Machine-learning estimates

Task: estimate the ML-r²SCAN result for tetragonal Li8SbZn4 (#139).
Answer: elastic shear modulus 24.6 GPa

Q: What does ML-r2SCANh give for orthorhombic Tl2CdTe2 (#72)?
A: The predicted energy gap is 1.65 eV.